Surrogate-model predictions

Task: estimate the estimated HSE06 result for Fe on Si's site next to Li on Si's site in alpha-quartz SiO2 (P3221) (remark: shallow levels aren't counted).
Answer: transition level above valence band (0/-1) 2.25 eV